Neural-network predictions for materials that may not exist (not calculations)

When a CaₓPb₁₋ₓSnO₃ (x = 0.5)/BaₓSr₁₋ₓTiO₃ (x = 0.5) heterostructure, pseudomorphic on LaScO₃(001) is calculated with an ML model of a dielectric-dependent hybrid + spin-orbit coupling (remark: this method failed a lab check), the hole barrier from the first layer into the second is 0.3 eV.
When the (110) surface of MgCo2NiC (P4/mmm) is calculated with ML-r²SCAN, the work function is 4.2 eV.
When arsenic-site sulfur (SAs) in Sr₃Al₂As₄ (C2/c, No. 15) is calculated with ML-r2SCAN+rVV10 with HSE06 band edges (remark: further charges may be stable), the transition level above valence band (+1/0) is 1.7 eV.
We ran ML-r2SCAN and r2SCAN+rVV10 on Cs₄PaB₁₂I₁₇Cl (Cm, No. 8) and found that its static dielectric constant is 6.1.